# Predictions of a model fitted to DFT for known or invented materials

Q: What does ML-r2SCAN+rVV10 with HSE06 band edges give for P21/m ZrSe3(001) on Fd-3m Ge(111)?
A: The valence offset (film less substrate) is -0.48 eV.

Task: estimate the ML-r2SCAN+rVV10 with HSE06 band edges result for a P63/mmc WS2 (0001)/R-3m Bi2Te2S (0001) heterostructure, lattice match 2.
Answer: valence offset (film less substrate) -0.07 eV

Task: estimate the ML-r2SCAN+rVV10 with HSE06 band edges result for a Fm-3m KCl (100)/Cmc21 ZrGeTe4 (010) heterostructure.
Answer: valence offset (film less substrate) -2.69 eV

Task: estimate the ML-r2SCAN+rVV10 with HSE06 band edges result for R-3m KSmS2(0001) on Fd-3m Si(111) (remark: 4f levels left out).
Answer: valence offset (film less substrate) 0.09 eV